Properties predicted by machine learning for real and hypothetical materials (not first-principles results)

ML-r²SCAN+rVV10 run on ZrO2-ended BaZrO3(001) covered by Zn(0001) (remark: this method failed a lab check) finished: interfacial cleavage energy = 0.8 J/m^2